{"compound": "FeW3Ir4", "space_group": "Pmmm, orthorhombic", "method": "ML-r²SCAN", "largest intraband plasma frequency [eV]": 5.93}
{"compound": "Mn18Ge4Ir3Ru21", "space_group": "Immm, orthorhombic", "method": "ML-r²SCAN", "Js [T]": 0.009}
{"compound": "Zn4GeTe5", "space_group": "P3m1", "method": "ML-r²SCAN", "hydrostatic pressure coefficient of the energy gap [meV/GPa]": -16}
{"compound": "Ba4Ni4O11", "space_group": "I4/mmm", "method": "ML-r²SCAN", "Js [T]": 0.048}